| crystal | method | remark | static dielectric constant |
|---|---|---|---|
| glassy Hf-Ca-O (cation ratio Hf:Ca = 77:23) | ML-r2SCAN | a learned potential made the glass | 18 |
| amorphous Ta61Sc19Hf18Si2 oxide | ML-r2SCAN | a learned potential made the glass | 18 |
| glassy Al-Mg-Ti-Sn-O (cation ratio Al:Mg:Ti:Sn = 67:15:12:6) | ML-r2SCAN | a learned potential made the glass | 11 |
| glassy Ga-Sn-In-Zn-O (cation ratio Ga:Sn:In:Zn = 54:22:16:8) | ML-r2SCAN | a learned potential made the glass | 13 |
| glassy H-C-Ga (42 at.% C and 15 at.% Ga, balance H, ρ = 1.887 g/cm³) | ML-r2SCAN | a learned potential made the glass | 7.0 |
| glassy Se-Sb-Te (37 at.% Sb and 14 at.% Te, balance Se) | ML-r2SCAN | a learned potential made the glass | 33 |
| glassy Se-Ge-Si-As (29 at.% Ge, 8 at.% Si and 6 at.% As, balance Se) | ML-r2SCAN | a learned potential made the glass | 12 |
| amorphous B71Ti22Si7 oxynitride with 49% N | ML-r2SCAN | a learned potential made the glass | 8 |
| glassy Te40.5O16.7N42.9 | ML-r2SCAN | a learned potential made the glass | 22 |
| amorphous Hf79Zr21 oxide | ML-r2SCAN | a learned potential made the glass | 20 |
| glassy Se-Sb-Te (43 at.% Sb and 11 at.% Te, balance Se) | ML-r2SCAN | a learned potential made the glass | 34 |
| glassy Se-Al-As (24 at.% Al and 16 at.% As, balance Se) | ML-r2SCAN | a learned potential made the glass | 10 |
| amorphous Fe67Na18Y15 oxide | ML-r2SCAN | a learned potential made the glass | 14 |
| glassy ZTO (Sn:Zn = 81:19) | ML-r2SCAN | a learned potential made the glass | 15 |
| glassy Hf-La-Te-O (cation ratio Hf:La:Te = 55:26:19) | ML-r2SCAN | a learned potential made the glass | 19 |
| glassy Nb-W-Hf-Al-O (cation ratio Nb:W:Hf:Al = 45:36:12:7) | ML-r2SCAN | a learned potential made the glass | 13 |
| glassy Te-Ba-Se (22 at.% Ba and 21 at.% Se, balance Te) | ML-r2SCAN | a learned potential made the glass | 26 |
| glassy La-Ca-O (cation ratio La:Ca = 65:35) | ML-r2SCAN | a learned potential made the glass | 22 |
| glassy Si0.867N0.133:H (10 at.% H, ρ = 2.235 g/cm³) | ML-r2SCAN | a learned potential made the glass | 15 |
| glassy Si25.9Bi12.8O41.7N19.6 | ML-r2SCAN | a learned potential made the glass | 11 |
| glassy Zn-Si-Ti-Sn-O (cation ratio Zn:Si:Ti:Sn = 58:19:14:9) | ML-r2SCAN | a learned potential made the glass | 13 |
| glassy Se-Si-S (35 at.% Si and 25 at.% S, balance Se) | ML-r2SCAN | a learned potential made the glass | 5.5 |
| glassy Al23.5Hf16.3O45.2N15.1 | ML-r2SCAN | a learned potential made the glass | 14 |
| glassy Hf-Al-Nb-Pb-O (cation ratio Hf:Al:Nb:Pb = 48:23:16:13) | ML-r2SCAN | a learned potential made the glass | 18 |